compound & theory & remark & effective work function (EWF) [eV] \\
\hline
HfO$_{2}$ with a crystalline IrW overlayer & ML-r2SCAN & a learned potential made the glass; this method failed a lab check & 4.4 \\